Machine-learning estimates, not calculations

At the ML-predicted r²SCAN+rVV10 level, Hf$_3$Ge$_2$ (111) grown on RbErO$_2$ (0001) (remark: this method failed a lab check: work of separation) shows an ideal work of separation (W$_{sep}$) of 0.38 J m⁻².
At the ML-predicted r²SCAN+rVV10 level, bismuth iridate (100) grown on NbGa$_3$ (112) shows an ideal work of separation (W$_{sep}$) of 2.64 J m⁻².
At the ML-predicted r²SCAN+rVV10 level, iridium (100) grown on copper indium telluride (001) (remark: this method failed a lab check: work of separation) shows an ideal work of separation (W$_{sep}$) of 3.33 J m⁻².
At the ML-predicted r²SCAN+rVV10 level, P63/mmc La(0001) on Cmcm BaPd(010) shows an ideal work of separation (W$_{sep}$) of 1.07 J m⁻².
At the ML-predicted r²SCAN+rVV10 level, LaPb$_3$ (110) grown on rhenium (0001) shows an ideal work of separation (W$_{sep}$) of 2.29 J m⁻².
At the ML-predicted r²SCAN+rVV10 level, magnesium (0001) grown on zirconium monotelluride (10-11) shows an ideal work of separation (W$_{sep}$) of 1.44 J m⁻².
According to ML-predicted r²SCAN+rVV10, SrCaGe (001) grown on distrontium germanide (001) has an ideal work of separation (W$_{sep}$) of 1.39 J m⁻².
At the ML-predicted r²SCAN+rVV10 level, zinc (0001) grown on magnesium bromide (0001) (remark: this method failed a lab check: work of separation) shows an ideal work of separation (W$_{sep}$) of 0.27 J m⁻².